Ti5CuGeC3 in C2/m, neutral carbon monovacancy (VC), C-rich; ML-r²SCAN; formation energy: 2.45 eV
LiSnAsO4 in Cc, neutral oxygen monovacancy (VO), O-rich; ML-r²SCAN+U; formation energy: 2.68 eV
La2Y5Zn4In3Au3 in P-3m1, neutral La vacancy, La-rich; ML-r²SCAN; formation energy: 2.56 eV
Rb2Li14Ti4Po2Pb3O26 in Cmme, neutral lead monovacancy (VPb), Pb-rich; ML-r²SCAN; formation energy: 5.08 eV
InTa3S6 in P63/mcm, neutral sulfur monovacancy (VS), S-rich; ML-r²SCAN; formation energy: 3.65 eV
MoAu3 in P63/mmc, neutral gold monovacancy (VAu), Au-rich; ML-r²SCAN; formation energy: 0.70 eV
NaInTe2 in P-1, neutral Te vacancy, Te-rich; ML-r²SCAN+rVV10; formation energy: 1.65 eV
SrIrIn4 in Pmma, neutral strontium monovacancy (VSr), Sr-rich; ML-r²SCAN; formation energy: 2.67 eV
LaTiBS5 in P31, neutral titanium monovacancy (VTi), Ti-rich; ML-r²SCAN; formation energy: 6.11 eV
As2MoO8 in Cm, neutral As vacancy, As-rich; ML-r²SCAN; formation energy: 7.53 eV
KLaP4O12 in P21, neutral phosphorus monovacancy (VP), P-rich; ML-r²SCAN; formation energy: 10.75 eV
PdGeBAsO8 in P31, neutral O vacancy, O-rich; ML-HSE06; formation energy: 1.54 eV
MnTiTe2 in Pmna, neutral manganese monovacancy (VMn), Mn-rich; ML-r²SCAN+rVV10; formation energy: 0.43 eV
LaRhO3 in P1, neutral oxygen monovacancy (VO), O-rich; ML-r²SCAN; formation energy: 3.32 eV
Fe3ReO8 in C2, neutral Re vacancy, Re-rich; ML-r²SCAN+U; formation energy: 9.45 eV
V3Co4Zn in P4/mmm, neutral cobalt monovacancy (v_Co), Co-rich; ML-r²SCAN; formation energy: 1.65 eV